Estimates, from a fitted model

Columns: ML-estimated room-temperature thermal conductivity [W/(m K)]; ML-estimated formation enthalpy [eV atom⁻¹]; ML-estimated Debye temperature [kelvin]
VRbSe₃ 0.68 -0.9 146
K₂AsSe₂ 0.92 -1.0 173
AgI0.5Br0.5 [Fm-3m] 0.305 -0.40 115
YLuK₂F₈ 2.74 -4.0 328
Y3Tm2Al5S15 1.22 -1.8 329
Ni₃Fe₃P₄ 5.3 -0.52 445
Sc₀.₉₈Yb₀.₀₂BO₃ 20.5 -3.4 705
InSr₂SbS₅ [Pnma, No. 62] 0.92 -1.4 252
CsGdW₂O₈ 2.52 -2.7 282
AgGa₂NaRb₂Se₅ 0.492 -1.0 171
ZnSnAs₀.₇P₁.₃ 3.46 -0.29 326
NiSbSBr₂ 1.06 -0.53 182
FeLi₆C₃S₆ 2.10 -0.75 327
BrOF₃ 1.08 -0.77 181
Sb2IrAg3O8 2.28 -1.0 286
CoIn₈Lu₂ 37.6 -0.34 210
SnCdSb₂ 3.41 -0.05 197
Bi₂NiTi₆ 7.4 -0.33 303
CaPTa₂O₉ 2.27 -3.1 438
Fe₄CeO₁₂ 4.67 -1.7 465
Zn₄KAs₃ [R-3m, No. 166] 1.74 -0.38 234
YGa₃S₆ 1.37 -1.3 298
Mn₃Ge₂Te₆ 1.60 -0.34 156
Sn₂C 17.6 0.50 305
La₅P₂O₁₂ 3.06 -3.6 394
Zr₂Ca₃S₇ [P4₂/mnm, No. 136] 1.74 -2.1 339
HfAlIr 13.9 -1.0 253
Te0.9S0.1 1.25 -0.01 150
Cr₆NbCs₃S₁₃ 1.28 -1.1 258
Sr2.85Ba0.15Er2B4O12 2.00 -3.3 433
Mo₅Si₁.₆P₁.₄ 13.9 -0.43 400
VRb₃Se₄ 0.73 -1.2 141